Machine-learning estimates, not calculations

- tetragonal CaZnF4 (112)/cubic PbS (111) stack: ML-predicted r2SCAN+rVV10 work of separation per unit area 0.27 J/m^2
- orthorhombic CaBr2 (110)/tetragonal SnO2 (100) stack: ML-predicted r2SCAN+rVV10 work of separation per unit area 0.77 J/m^2
- trigonal ZrTe2 (0001)/orthorhombic BaCO3 (100) stack: ML-predicted r2SCAN+rVV10 (remark: this method failed a lab check: work of separation) work of separation per unit area 0.26 J/m^2
- rhombohedral Sr3V2O8 (01-12)/orthorhombic TaVO5 (100) stack: ML-predicted r2SCAN+rVV10 work of separation per unit area 0.24 J/m^2
- tetragonal CoPt (101)/trigonal Mg3Sb2 (0001) stack: ML-predicted r2SCAN+rVV10 (remark: this method failed a lab check: work of separation) work of separation per unit area 1.91 J/m^2
- Fm-3m Ag(100) on Pm-3m NdZn(110): ML-predicted r2SCAN+rVV10 work of separation per unit area 2.06 J/m^2
- P63/mmc Ti3Al(0001) on P21 HfZrO4(102) [ferroelectric hafnia (210)]: ML-predicted r2SCAN+rVV10 (remark: this method failed a lab check: work of separation) work of separation per unit area 2.21 J/m^2
- Pnma Ca3SiO(100) on P42/mnm MnF2(100): ML-predicted r2SCAN+rVV10 work of separation per unit area 1.69 J/m^2
- TiAl (101)/B-terminated ZrB2 (0001) (aluminium diboride structure) interface: ML-predicted r2SCAN+rVV10 (remark: this method has passed no lab check, and failed one on pairs that react) interface separation energy 5.54 J/m^2
- hexagonal YSi2 (10-11)/cubic VH2 (110) stack: ML-predicted r2SCAN+rVV10 work of separation per unit area 1.89 J/m^2
- Pbcn Rh2O3(100) on P6/mmm Li3N(10-10): ML-predicted r2SCAN+rVV10 work of separation per unit area 3.19 J/m^2
- Im-3m Nb(100) on I4/mcm Cr5B3(001): ML-predicted r2SCAN+rVV10 work of separation per unit area 4.96 J/m^2
- orthorhombic NdBO3 (100)/orthorhombic SrCaSi (001) stack: ML-predicted r2SCAN+rVV10 work of separation per unit area 1.45 J/m^2
- hexagonal NbN (10-10)/hexagonal MoC (10-11) stack: ML-predicted r2SCAN+rVV10 work of separation per unit area 3.54 J/m^2
- orthorhombic AlGaN2 (100) [wurtzite (11-20)]/tetragonal NiSi3P4 (100) stack: ML-predicted r2SCAN+rVV10 work of separation per unit area 1.4 J/m^2
- Mo (110)/ZnTiO3 (10−14) (ilmenite structure) interface: ML-predicted r2SCAN+rVV10 (remark: this method failed a lab check: a work of adhesion's change between two substrates) interface separation energy 2.14 J/m^2
- hexagonal Ho (0001)/hexagonal CaAgAs (10-10) stack: ML-predicted r2SCAN+rVV10 (remark: this method failed a lab check: work of separation) work of separation per unit area 2.53 J/m^2
- Li (110)/PtSi (111) (MnP structure) interface: ML-predicted r2SCAN+rVV10 (remark: this method has passed no lab check, and failed one on pairs that react) interface separation energy 2.48 J/m^2
- P63/mmc YCuO2(10-10) on R-3m MgAl2Se4(0001): ML-predicted r2SCAN+rVV10 work of separation per unit area 0.34 J/m^2
- hexagonal Zr (10-11)/cubic MgAg (100) stack: ML-predicted r2SCAN+rVV10 work of separation per unit area 2.56 J/m^2
- trigonal Ag2F (01-11)/cubic HfC (100) stack: ML-predicted r2SCAN+rVV10 work of separation per unit area 1.86 J/m^2
- hexagonal BaAgP (11-20)/cubic MgAl2O4 (110) stack: ML-predicted r2SCAN+rVV10 work of separation per unit area 1.22 J/m^2
- orthorhombic Sr2SnS4 (100)/orthorhombic Sr2GeSe4 (100) stack: ML-predicted r2SCAN+rVV10 work of separation per unit area 1.13 J/m^2
- orthorhombic Fe3C (010)/hexagonal Ta2AlC (0001) stack: ML-predicted r2SCAN+rVV10 work of separation per unit area 5.1 J/m^2